Hf vacancy migration in β-Hf (path: the easiest) was studied in ML-r2SCAN on a learned potential's paths, where its migration energy equals 0.54 eV.
a LaAgSn(20-25) slab (P63/mmc) was studied in ML-r²SCAN, where its E_surf equals 0.95 J m-2.
Within ML-r2SCAN+rVV10, Mg and S on each other's sites in MgS (Ima2) (charge: 0) is found to have a formation energy of a close antisite pair of 8.51 eV.
Ba12Al3InSb12 (Pmm2) was studied in ML-r2SCAN+rVV10, where its isotopically pure average lattice thermal conductivity at 300 K (r2SCAN, BTE) equals 1.06 W/m-K.
a CsPd2Sb2(101) slab (I4/mmm) was studied in ML-r2SCAN+rVV10, where its E_surf equals 0.54 J m-2.
amorphous Si95Y5 oxynitride with 40% N was studied in an ML model of a learned potential, where its density (d) equals 2.77 g/cm^3.
Within ML-r2SCAN with HSE06 band edges, a PtBi/c-BN(110) Schottky junction (remark: this method failed a lab check) is found to have a ΦBn of 2.36 eV.
Within ML-r²SCAN, RhGa2Sn (Cmcm) is found to have a ħω_p of 4.61 eV.
Within ML-r²SCAN, a RuBeGe(011) slab (Pnma) is found to have a work function Φ of 4.66 eV.
a Mo2B/GaP(001) Schottky junction was studied in ML-r2SCAN with HSE06 band edges (remark: this method failed a lab check), where its ΦBn equals 1.13 eV.
A dilute Al solute in W (Im-3m) was studied in ML-r²SCAN, where its ΔH_sol (elemental solute reference) equals 0.02 eV.
a Na3Sr3In4Pd4(01-12) slab (R-3m) was studied in ML-RPBE, where its ΔE_C (RPBE) equals 3.53 eV.
Within ML-r²SCAN, Ir6ZnAl5 (Immm) is found to have a ħω_p of 5.12 eV.
rhombohedral PtCoO2(0001) on trigonal SiO2(10-10) was studied in ML-r2SCAN+rVV10 (remark: this method failed a lab check), where its ideal work of separation equals 3.88 J m-2.
Mn on Al's site in Ca3Al2N4 (C2/c) was studied in ML-HSE (remark: further charges may be stable), where its (0/−) acceptor level above the valence band equals 1.87 eV.
Ba2Ca5Zn4Ni17 (R-3m) was studied in ML-r²SCAN, where its estimated E_gap equals 0.00 eV.
Within ML-r²SCAN, tin in tungsten at 750 K is found to have a Gibbs free energy of grain boundary segregation of -1.53 eV.
Within ML-HSE, LiNiPaS3 (P41) is found to have an estimated E_gap of 1.41 eV.
the a-SiO2/a-HfO2 interface with B–Sc oxide interlayer (cation ratio 50:50) was studied in ML-r²SCAN (remark: a learned potential made the glass; this method failed a lab check; the HfO2 is largely crystalline), where its ΔVT equals -0.173 V.
Within ML-r2SCAN+rVV10, amorphous SiAlON (25 at.% Si, 14.1 at.% Al, 40.9 at.% O and 20.1 at.% N) (remark: a learned potential made the glass) is found to have a mass per unit volume of 2.81 g/cm^3.
a CdMgSe2(001) slab (P-4m2) was studied in an ML model of the study of adsorption in HSE06 (starting from r2SCAN+rVV10's structures), where its E_ads of CO (HSE06) equals -0.09 eV.
MnNb6InTe4Br12 (P1) was studied in ML-r²SCAN, where its electronic contribution to the dielectric constant from r2SCAN equals 7.59.
Within ML-r2SCAN+rVV10, hexagonal Nb5N6(0001) on trigonal La2O3(0001) (remark: this method failed a lab check) is found to have an ideal work of separation of 1.72 J m-2.
Pd2Si on β-Ga2O3(100) was studied in ML-r²SCAN, where its interfacial energy equals 0.83 J m-2.